Approximate values: calculated results with some random noise added.

Approximate r²SCAN+rVV10 with HSE06 band edges conduction band offset Ec(In2Se3-tet) − Ec(GeSe) for the In2Se3-tet/GeSe vdW heterojunction: -0.52 eV.
Using approximate HSE, we find that the Eb ((Be_{Al}–v_{N})^+ from Be_{Al}^0 + v_{N}^+, positive if bound) for a missing N atom adjacent to a substitutional Be impurity at the Al site in wurtzite AlN is 2.0 eV.
The Eb ((Ta_{Sn}–v_{O})^3+ from Ta_{Sn}^+ + v_{O}^2+, positive if bound) obtained with approximate PBE0 for Ta on Sn's site next to a vacancy of O in rutile SnO2 (P42/mnm) is about -0.68 eV.
Applied to interstitial Cr (Cr_{i}) diffusion in β-Ga2O3 (C2/m, +3 charge state, unpaired electrons: 3) (remark: In r2SCAN a form with the displaced host atom further from the guest, or the host further rearranged, lies up to 0.3 eV below the lowest compact form; By the program's test, r2SCAN's top is a crossing of two electronic states, and not a smooth saddle), approximate r²SCAN gives the [0 0 1] migration barrier as 1.20 eV.
[approximate HSE] The dopant segregation energy (interface minus Ge bulk) for Tl_Ge or Tl_Si at the Si0.5Ge0.5/Ge(001) heterointerface (1.55×10¹⁴/cm²) (remark: the alloy is an ordered stand-in) is about 0.1 eV.
The approximate r²SCAN number for the lowest obtained energy ΔE_min at 5.55 Å defect spacing and charge +2, measured from the closest-pair configuration of a substitutional Sb impurity at the Si site adjacent to a substitutional Sb impurity at the Si site in zincblende Si0.5Ge0.5 (ordered alloy phase) is -0.3 eV.
The short answer is that the approximate HSE06 + spin-orbit coupling conduction band offset Ec(Al0.8125Ga0.1875As0.8125P0.1875) − Ec(GaAs0.875P0.125) for the GaAs1−xPx (x = 0.125)–Al0.8125Ga0.1875As0.8125P0.1875 heterointerface, strained to GaAs0.625P0.375 (001) is about 0.1 eV.
In the case of an OsO2/AlN(0001) Schottky junction (remark: this method failed its lab check), the hole barrier height from approximate r²SCAN with HSE06 band edges is 1.77 eV.
Within approximate HSE06 + spin-orbit coupling, the conduction band offset Ec(In0.1875Ga0.8125P) − Ec(GaAs) for the GaAs–InxGa1−xP (x = 0.1875) heterointerface, strained to GaAs (110) comes to about 0.2 eV.
For a substitutional Te dopant adjacent to a substitutional Bi dopant in diamond cubic Si, we find the approximate HSE Eb (Fermi level in the middle of the gap, positive if bound) to be about 0.03 eV.
We consider a film of cubic C(110) on orthorhombic YF3(010), for which the approximate r²SCAN+rVV10 with HSE06 band edges conduction band offset Ec(C) − Ec(YF3) is about -1.54 eV.
According to approximate r²SCAN+rVV10, the ideal work of separation (W_sep) for Ni(111) on a BeO(11−20) substrate (remark: this method failed a lab check: a work of adhesion's change between two substrates) equals about 0.47 J m⁻².
For a C interstitial adjacent to a substitutional As dopant in diamond (C), we find the approximate HSE (+/0) donor level below the conduction band to be 3.9 eV.
The approximate r²SCAN functional places the lowest obtained energy ΔE_min at 4.0 Å defect spacing and charge -2, measured from the closest-pair configuration for La on Hf's site next to N on O's site in HfO2 (Pca21) at -0.2 eV.
Turning to interstitial In (In_{i}) diffusion in zincblende AlAs (F-43m, +3 charge state), the approximate HSE E_mig for 3D diffusion amounts to 1.17 eV.
